C18H16CuLi2O16 (space group #2) by ML-r2SCAN+rVV10 -> me* 19.8 m0
Cd3V2O7 (space group Cmc21) by ML-r2SCAN+U -> me* 2.14 m0
DyGa5Ge4O17 (space group #14) by ML-r2SCAN -> me* 0.34 m0
Cs5CuP2 (space group P63/mmc) by ML-r2SCAN+rVV10 -> me* 0.40 m0
RbSmHP3O10 (space group #2) by ML-r2SCAN -> me* 0.54 m0
AgCu2VSe4 (silver copper vanadium selenide) (space group #111) by ML-r2SCAN+rVV10 -> me* 2.73 m0
Ag2Ga2TeSe3 (space group #5) by ML-r2SCAN -> me* 0.099 m0
La3AgO6 (lanthanum silver oxide) (space group #2) by ML-r2SCAN -> me* 2.01 m0
CsGaPo2 (space group #15) by ML-r2SCAN+rVV10 -> me* 0.45 m0
La3Au2I4Br6F5 (space group #4) by ML-r2SCAN+rVV10, without spin-orbit coupling, over all directions -> me* 2.09 m0
CsAlP2Se6S (space group #5) by ML-r2SCAN+rVV10 -> me* 0.89 m0
Sr2EuP2O8 (space group C2/c) by ML-r2SCAN -> me* 0.50 m0
HgU2I6 (mercury uranium iodide) (space group #162) by ML-r2SCAN+rVV10 -> me* 4.2 m0
Mg2TiTe4 (magnesium titanium telluride) (space group #62) by ML-r2SCAN+rVV10 -> me* 1.38 m0
Al2Sn6Se11S4 (space group #2) by ML-r2SCAN+rVV10 -> me* 0.35 m0
C9H11ClN6O2 (space group #4) by ML-r2SCAN+rVV10 -> me* 7.2 m0